Estimates, from a fitted model

For each compound: ML-estimated band gap [electron-volts]; ML-estimated thermal conductivity κ [W/(cm K)]; ML-estimated formation enthalpy [eV/atom]; ML-estimated optical dielectric constant
Ba4Sb3O8Cl: 3.20 0.012 -2.4 3.67
Tl2Y0.08In0.92GaSe4: 1.61 0.0044 -0.63 8.2
Rb3Se10Bi5Cu2: 0.58 0.0051 -0.59 11.2
SnCd2Sb2: 0.25 0.014 -0.06 23.3
Hg0.94Al0.1P0.06O0.9: 1.97 0.009 -1.0 5.9
La4Se3P2: 1.18 0.016 -2.1 8.3
Y3ScO6: 5.75 0.08 -4.0 3.65
NdGdSeSO: 2.47 0.019 -2.9 6.2